Machine-learning estimates, not calculations

Fm-3m PaAs(100) on Fm-3m Mg2Sn(110); surrogate r2SCAN+rVV10 (remark: this method failed a lab check: work of separation); work per unit area to separate the interface into two free surfaces: 1 J m⁻²
Pm-3m SrHg(110) on I4/mmm NbPd3(112); surrogate r2SCAN+rVV10; work per unit area to separate the interface into two free surfaces: 2.5 J m⁻²
AgMg(110) on B-ended HfB2(0001) (aluminium diboride structure); surrogate r2SCAN+rVV10 (remark: this method has passed no lab check, and failed one on pairs that react); reversible work per unit area to separate the interface into two free surfaces: 3.1 J m⁻²
BaAg5 (0001)/Co2FeAl (110) stack; surrogate r2SCAN+rVV10; work per unit area to separate the interface into two free surfaces: 2.5 J m⁻²
PdSi (011)/LaRu2 (100) stack; surrogate r2SCAN+rVV10; work per unit area to separate the interface into two free surfaces: 3.3 J m⁻²
P213 ZrOS(100) on F-43m SiGe(110); surrogate r2SCAN+rVV10; work per unit area to separate the interface into two free surfaces: 1.7 J m⁻²
Co2MnSi (111)/MnTe (10-10) stack; surrogate r2SCAN+rVV10 (remark: this method failed a lab check: work of separation); work per unit area to separate the interface into two free surfaces: 2.2 J m⁻²
SrCO3 (001)/Ge2ON2 (100) stack; surrogate r2SCAN+rVV10; work per unit area to separate the interface into two free surfaces: 1.6 J m⁻²
DyH2 (111)/TiTe2 (0001) stack; surrogate r2SCAN+rVV10; work per unit area to separate the interface into two free surfaces: 1.4 J m⁻²
AlB2-type YSi2 (10-10)/ThN (100) stack; surrogate r2SCAN+rVV10; work per unit area to separate the interface into two free surfaces: 1.9 J m⁻²
TaAs2 (20-1)/β-W (110) stack; surrogate r2SCAN+rVV10; work per unit area to separate the interface into two free surfaces: 3.6 J m⁻²
Nb2GaC (0001)/LaH2 (110) stack; surrogate r2SCAN+rVV10; work per unit area to separate the interface into two free surfaces: 2 J m⁻²
PtSb (10-11)/TaSe3 (10-1) stack; surrogate r2SCAN+rVV10; work per unit area to separate the interface into two free surfaces: 0.6 J m⁻²
O-terminated PtCoO2 (0001) (delafossite type)/Pb (001) interface; surrogate r2SCAN+rVV10 (remark: this method has passed no lab check, and failed one on pairs that react); reversible work per unit area to separate the interface into two free surfaces: 2.3 J m⁻²
Ag2F (10-10)/Mo (100) stack; surrogate r2SCAN+rVV10; work per unit area to separate the interface into two free surfaces: 3 J m⁻²
Cmcm CrB(111) on I-42m Cu2HgGeS4(110); surrogate r2SCAN+rVV10 (remark: this method failed a lab check: work of separation); work per unit area to separate the interface into two free surfaces: 1.8 J m⁻²
Ir(111) on VC(001) (rock salt structure); surrogate r2SCAN+rVV10 (remark: this method has passed no lab check, and failed one on pairs that react); reversible work per unit area to separate the interface into two free surfaces: 3.1 J m⁻²
Mg2Ge (111)/GeSe (001) stack; surrogate r2SCAN+rVV10; work per unit area to separate the interface into two free surfaces: 0.5 J m⁻²
hexagonal CdS (11-20)/KInTe2 (110) stack; surrogate r2SCAN+rVV10; work per unit area to separate the interface into two free surfaces: 0.4 J m⁻²
Cr3C (001)/Th (100) stack; surrogate r2SCAN+rVV10; work per unit area to separate the interface into two free surfaces: 3.5 J m⁻²
VC (110) (rock salt type)/Al (111) interface; surrogate r2SCAN+rVV10 (remark: this method has passed no lab check, and failed one on pairs that react); reversible work per unit area to separate the interface into two free surfaces: 3.6 J m⁻²
Pr2O2Se (0001)/cubic GeTe (111) stack; surrogate r2SCAN+rVV10; work per unit area to separate the interface into two free surfaces: 0.7 J m⁻²
ZrSiS (001)/AcOCl (001) stack; surrogate r2SCAN+rVV10 (remark: this method failed a lab check: work of separation); work per unit area to separate the interface into two free surfaces: 0.3 J m⁻²
CsCl (100)/PtP2 (100) stack; surrogate r2SCAN+rVV10; work per unit area to separate the interface into two free surfaces: 0.6 J m⁻²